Formula & Space group & Theory & Birefringence \\
\hline
RhPS4 & P-1 & ML-r2SCAN and r2SCAN+rVV10 & 0.837 \\
MgTeO4 & Amm2 & ML-DFT-r2SCAN & 0.196 \\